amorphous Ge34Al25La23Y18 oxynitride with 26% N by ML-r2SCAN+rVV10 (remark: a learned potential made the glass) → ⟨CN_cation⟩ 5.20
tetragonal VTaAg₆S₈ in P4̄, #81 by ML-r2SCAN+rVV10 → second-order elastic constant C13 17 GPa
Sr3In8Ga3Pt8 in P-42m by ML-r²SCAN → ħω_p (max) 4.97 eV
tetragonal GaCd₂BSe₄ in I4̄, #82 by ML-r²SCAN → c-axis electron effective mass 0.175 m_0